Surrogate-model predictions for known or invented materials:

## crystalline MoIrN2 gate electrode on ZrO2
ML-r²SCAN results
remark: a learned potential made the glass
unrelaxed work of separation: 2.35 J/m²